Rough figures, taken from calculations and perturbed at random

## wurtzite GaN [P63mc], vacancy on the N sublattice as a nearest neighbour of In substituting for Ga
approximate HSE06 results
transition level above valence band (+1/0): 3.02 eV

## m-ZrO2, F on O's site next to N on O's site
approximate HSE06 results
remark: F_O–N_O(+6) may not be converged
binding energy at E_F = the host's own trapped hole's level: -1.03 eV

## monoclinic HfO2 [P21/c], single Sn atom replacing Hf adjacent to In at a site normally held by Hf
approximate HSE06 results
binding energy when E_F lies at mid-gap: -0.07 eV

## crystalline InGaZnO4, with Ga and Zn ordered in rows, Mg on Zn's site next to Sn on In's site
approximate HSE06 results
binding energy of the complex formed via Mg_Zn(0) + Sn_In(+1) → Mg_Zn–Sn_In(+1): 0.24 eV

## θ-Al2O3 [C2/m], 1NN complex of the H_i defect with Si on the Al sublattice
approximate HSE06 results
energy gain upon Si_Al(+1) + H_i(+1) → Si_Al–H_i(+2): -0.38 eV

## 4H-SiC, nearest-neighbor pair of magnesium at a silicon site and substitutional boron on the silicon sublattice
approximate HSE06 results
remark: B_Si–Mg_Si can rearrange into a lower defect
charge-neutral pair binding energy: 0.94 eV